ML estimates for possibly hypothetical materials

When orthorhombic InGa3P4 (Cmc2_1) is calculated with an ML model of an optimally tuned hybrid with spin-orbit coupling, the estimated bandgap energy is 2.17 eV. When NaLiSc2Hf4As12 (Cm) is calculated with ML-HSE06, the estimated bandgap energy is 0.00 eV. When tetragonal TlLaMo2O8 (I-4) is calculated with ML-HSE06, the estimated bandgap energy is 3.46 eV. We ran ML-HSE06 on tetragonal Ta2Rh3Sn (P4/mmm) and found that its estimated bandgap energy is 0.00 eV. We ran ML-HSE06 on CaLaNi18Ge6Ir8 (P1) and found that its estimated bandgap energy is 0.00 eV. We ran ML-HSE06 on triclinic C16H12FeO2Pt (P-1) and found that its estimated bandgap energy is 3.64 eV. When ThSnSeS2 (P4/mmm) is calculated with an ML model of an optimally tuned hybrid with spin-orbit coupling, the estimated bandgap energy is 0.68 eV. When trigonal Np7In7GeTe21Se (P-31m) is calculated with ML-G0W0 with spin-orbit coupling, the estimated bandgap energy is 0.60 eV.